Estimated by a model fitted to DFT

Formula & Symmetry & System & Method & Binding energy of the +5 complex [eV] \\
\hline
wurtzite GaN & P63mc & first-neighbour pair formed by a single Hf atom replacing Ga and the Ga-on-N substitution & estimated HSE06 & -1.45 \\